# Estimates from a network trained on simulations for real and hypothetical materials (not first-principles results)

* glassy silicon tantalum aluminum oxynitride (Si₀.₅₅Ta₀.₃₂Al₀.₁₃O₁.₂₀₅N₀.₅₉₃): an ML model of a learned potential density (d) 4.49 g/cm3
* (100) MgHf₄N₆ surface (No. 12): ML-DFT (r2SCAN) ionization potential (IP) 4.01 eV
* scheelite calcium tungstate, Ca diffusing interstitially, ion charge: 2, path: the easiest: ML-r2SCAN on a learned potential's paths activation barrier for hopping 0.48 eV
* BaMg₃Cd₃Se₅S₄ (No. 3): ML-r2SCAN+rVV10 E_form -1.13 eV per atom
* crystalline V₃MoC₄/amorphous HfSiO₄: ML-DFT (r2SCAN) (remark: a learned potential made the glass; this method failed a lab check) WF_eff 4.69 eV
* PtZn on c-BN(110): ML-r2SCAN with HSE06 band edges (remark: this method failed a lab check) Schottky barrier Φn 2.63 eV
* Ti₃Rh₂Cu (No. 65), pair of Ti_Cu and Cu_Ti antisite defects, charge: 0: ML-DFT (r2SCAN) site-exchange energy for two neighboring atoms 0.61 eV
* tetragonal AgAlTe₂(101)/cubic TbNiSb(110) heterojunction: ML-r2SCAN+rVV10 with HSE06 band edges (remark: 4f levels left out) valence band step from the substrate to the film -0.89 eV
* (0001) Bi₄RuTe₃ surface (No. 160): ML-r2SCAN+rVV10 surface energy σ 0.24 J m⁻²
* Fe7Co4Ga (C2/m), (221) surface: ML-DFT (r2SCAN) work function φ 4.82 eV
* Cs₂UF₆ (No. 189): ML-r2SCAN+U and HSE06 optical permittivity ε_opt 2.39
* BaRu₂Ir₂ (No. 139): ML-DFT (r2SCAN) E_form 0.00 eV per atom